# Machine-learning estimates (not first-principles results)

When HfBi3Fe4Sb4 (P-43m) is calculated with ML-r²SCAN, the E_f is 0.08 eV atom⁻¹.
We ran ML-r²SCAN on the (011) surface of Ba2Ac6Mg2ScCu (P1) and found that its r²SCAN adsorption energy of NH3 is -0.84 eV.
We ran ML-r²SCAN on CaKIO4 (Cmcm) and found that its static k value is 10.5.
We ran ML-r2SCAN with hybrid band edges on a 1L WSe2 channel with an a-Si2Ta2O9 dielectric (remark: a learned potential made the glass; this method failed a lab check) and found that its electron barrier from WSe2 into Si2Ta2O9 is 0.55 eV.
We ran ML-r²SCAN on the MgGa2GeN4 (100) surface (P-42m) and found that its surface energy γ is 2.25 J/m^2.
We ran ML-r2SCAN+rVV10 on the Zr2Hg3In3 (112) surface (Pmmm) and found that its surface energy γ is 1.16 J/m^2.
When the In0.5625Ga0.4375As0.875P0.125/In0.5Al0.5As0.875P0.125 heterojunction, coherently strained to (110)-oriented GaAs is calculated with ML-HSE06 + SOC (remark: this method failed a lab check), the electron barrier from In0.5625Ga0.4375As0.875P0.125 into In0.5Al0.5As0.875P0.125 is 0.36 eV.
We ran ML-r2SCAN+rVV10 on amorphous In0.43Mg0.29Ge0.28Ox (remark: a learned potential made the glass) and found that its E is 103 GPa.
When amorphous Si0.55La0.45Ox is calculated with an ML model of a learned potential, the specific mass is 4.31 g/cc.
When the SrErTe2 (10-17) surface (R-3m) is calculated with ML-r2SCAN+rVV10, the workfunction is 2.74 eV.
When the (010) surface of MgZnF4 (Pc) is calculated with ML-r²SCAN, the ionization energy is 8.53 eV.
We ran ML-r2SCAN+rVV10 with HSE06 band edges on Rh(001) on top of MgTiO3(10−14) and found that its n-type Schottky barrier is 1.55 eV.
When W(110) on top of LaScO3(010) is calculated with ML-r2SCAN+rVV10 (remark: this method failed a lab check), the ideal work of separation (W_sep) is 1.84 J/m^2.
We ran ML-r2SCAN+U on MgP4N8O4 (P2_1) and found that its CBM effective mass is 2.25 m₀.
We ran ML-HSE06 on Mg2CaF6 (Cmcm) and found that its predicted band-gap energy is 9.41 eV.
When Au3Zn on amorphous ZrO2 with 4.5 O/nm² between them is calculated with ML-r²SCAN (remark: a learned potential made the glass), the work of separation W_sep without relaxation is 3.23 J/m^2.
When Va(O)^0 in Mn2Fe5As5O19 (I-42m) (oxygen chemical potential at its upper limit) is calculated with ML-r2SCAN+U, the formation energy is 2.22 eV.
We ran ML-r2SCAN+rVV10 with HSE06 band edges on Zn2SnO4(001) [spinel (100)] with a LuVO4(100) overlayer and found that its hole barrier from LuVO4 into Zn2SnO4 is -1.38 eV.
We ran ML-r²SCAN on the V2AlC/GaN(0001) metal-semiconductor junction and found that its interfacial energy γ is -0.12 J/m^2.
We ran ML-r2SCAN+U+rVV10 on PbMnTiO4 (Pnma) and found that its compression modulus is 97 GPa.
When CuPd(110) on top of Si-terminated V3Si(111) is calculated with ML-r2SCAN+rVV10 (remark: this method failed a lab check), the ideal work of separation (W_sep) is 3.85 J/m^2.
We ran ML-r2SCAN+rVV10 with HSE06 band edges on ScAl3(111) on a Sr2B2O5(001) substrate (remark: this method failed a lab check) and found that its n-type Schottky barrier is 1.60 eV.
When P(Ge) in Cu2CdGeSe2S2 (C2) is calculated with ML-HSE06 (remark: further charges may be stable), the (+1/0) charge transition level above the VBM is 1.17 eV.
When amorphous Ta–Ni–Si–B (58 at.% Ta, 11 at.% Ni, 26 at.% Si and 5 at.% B) is calculated with ML-r²SCAN (remark: a learned potential made the glass; the modulus is about 15% above a fully relaxed glass's), the E is 194 GPa.